Properties predicted by machine learning for materials that may not exist (not calculations).

Q: What does ML-DFT-r2SCAN give for Ta2Nb2Fe4Si7 (space group Ibca)?
A: The K0 is 197 GPa.

Task: estimate the ML-r²SCAN+rVV10 result for D03 Fe3Si(111) deposited on B3 AlSb(110) (remark: this method failed a lab check).
Answer: ideal work of separation 2.5 J m-2

Task: estimate the ML-DFT-r2SCAN result for tetragonal Mn3In9Cu6Te8S12 (space group #123).
Answer: Drude plasma frequency 1.5 eV

Q: What does ML-DFT-r2SCAN give for triclinic PdWO4 (space group #2)?
A: The electronic dielectric permittivity εel (r2SCAN meta-GGA) is 6.6.

Task: estimate the ML-HSE06 + SOC result for the GaAs1−xPx (x = 0.125)/AlAs1−xSbx (x = 0.3125) interface on a (110) InAs0.6875P0.3125 substrate (remark: this method failed a lab check).
Answer: band offset VBM(GaAs0.875P0.125) − VBM(AlAs0.6875Sb0.3125) 0.3 eV

Q: What does ML-r²SCAN+rVV10 with HSE06 band edges give for the cubic BaSe(100)/tetragonal SnO2(100) heterointerface?
A: The band offset VBM(BaSe) − VBM(SnO2) is 2.5 eV.

Q: What does ML-r²SCAN+rVV10 give for bilayer MnP2F12 (remark: this method failed a lab check)?
A: The W_sep is 0.19 J m-2.

Q: What does ML-r²SCAN+rVV10 give for HfSc5Cr7Ga3Sb6 (space group P-62m)?
A: The shear modulus G is 54 GPa.

Task: estimate the ML-DFT-r2SCAN result for Al alloyed with Ca (T = 800 K).
Answer: grain boundary segregation free energy -1.1 eV

Q: What does ML-r²SCAN+rVV10 with HSE06 band edges give for the rhombohedral Bi2Te2S(0001)/TiO2(112) [I4_1/amd] heterointerface?
A: The band offset VBM(Bi2Te2S) − VBM(TiO2) is 3.1 eV.

Task: estimate the ML-DFT-r2SCAN result for a stack with a mixed oxide of sodium (75%) and gadolinium (25%) between amorphous SiO2 and amorphous HfO2 (remark: a learned potential made the glass; this method failed a lab check; the HfO2 is largely crystalline).
Answer: shift in threshold voltage -1.35 V

Q: What does ML-DFT-r2SCAN give for hexagonal Sc6UTe2Pt3Rh (space group #186)?
A: The K0 is 97 GPa.

Task: estimate the ML-r²SCAN+rVV10 result for BaSc2Cu2 (space group I4/mmm) (remark: without LO-TO splitting).
Answer: highest phonon wavenumber at q = 0 (without LO–TO splitting) 213 cm-1

Task: estimate the ML-r²SCAN+rVV10 result for monoclinic Au(NO2)(NO3)4 (nitronium tetranitratoaurate) (space group #14).
Answer: shear modulus G 6 GPa

Task: estimate the ML-DFT-r2SCAN result for Cu3VS4 (space group P-43m).
Answer: static k value 7

Q: What does ML-r²SCAN+rVV10 give for RbTlSiTe2S (space group P21) (at 300 K)?
A: The lattice contribution to thermal conductivity in the isotopically pure limit is 0.31 W/(m·K).